Surrogate-model predictions

We ran estimated HSE06 on a nearest-neighbor pair of titanium on the beryllium site and barium substituting for beryllium in wurtzite BeO (remark: shallow levels aren't counted) and found that its ε(+3/+2) referenced to the valence band edge is 0.11 eV.

We ran ML-estimated HSE06 on the Ca_Zn-Zr_Zn pair in wurtzite ZnO (P63mc) and found that its binding energy for E_F pinned at mid-gap is 0.11 eV.

When Fe on the C site paired with a C vacancy [+1] in SiC (P63mc) (4H) is calculated with ML-predicted HSE06, the migration enthalpy is 4.92 eV.

When the B_In substitutional defect directly beside N substituting for O in bixbyite In2O3 is calculated with ML-estimated HSE06, the binding energy (attraction positive) for B_In(0) + N_O(0) → B_In–N_O(0) is 0.59 eV.

When Mo on B's site next to interstitial O in h-BN (P63/mmc) is calculated with ML-estimated HSE06 (remark: shallow levels aren't counted), the +2/+1 ionization level above the VBM is 0.4 eV.

We ran estimated HSE06 on the Se_O-Si_O pair in HfZrO4 (Pc) (an ordered alloy) and found that its binding energy (positive if they attract) (Fermi level at the conduction band's bottom) is 0.3 eV.

When an O atom occupying a N site beside a Ba atom occupying a Si site in β-Si3N4 is calculated with ML-predicted HSE06, the stabilization energy of the pair in Ba_Si(0) + O_N(+1) → Ba_Si–O_N(+1) is 1.97 eV.

We ran ML-estimated HSE06 on a Ti_Hf substitution beside Be substituting for Hf in monoclinic HfO2 (remark: shallow levels aren't counted) and found that its -3/-4 level, VBM-referenced is 5.64 eV.

When a Be_Zn substitution paired with interstitial Cr in zinc-blende ZnTe is calculated with estimated HSE06 (remark: shallow levels aren't counted), the transition level above valence band (+2/+1) is 0.19 eV.

When the nearest-neighbour pair of the Cu_Zn substitutional defect and Zr occupying one Zn site in cubic ZnS is calculated with estimated HSE06, the binding energy evaluated at the valence band's top is 0.09 eV.

When the +1 state of diffusing Ni interstitials in InP (zinc-blende) is calculated with surrogate r2SCAN, the kinetic barrier to long-range diffusion is 0.51 eV.

When O-site S with an adjacent O vacancy, q = +2 in SnO (P4/nmm) (tetragonal) is calculated with estimated HSE06, the long-range migration barrier is 1.57 eV.

When interstitial H atoms [-1] in SnO2 (P42/mnm) (rutile) is calculated with ML-r2SCAN, the migration barrier is 0.67 eV.

When the first-neighbour pair formed by one Ge atom in place of a host Cu atom and the Na_i defect in cuprite Cu2O is calculated with surrogate HSE06, the neutral-state association energy is 0.97 eV.

When substitutional As on the Ga site next to an extra Cl atom between lattice sites in zinc-blende GaAs is calculated with ML-predicted HSE06, the charge-neutral pair binding energy is 1.03 eV.

When Pt migration by the interstitial mechanism in GaP (F-43m) (zinc-blende, charge +2) is calculated with ML-predicted r2SCAN, the migration barrier is 1.03 eV.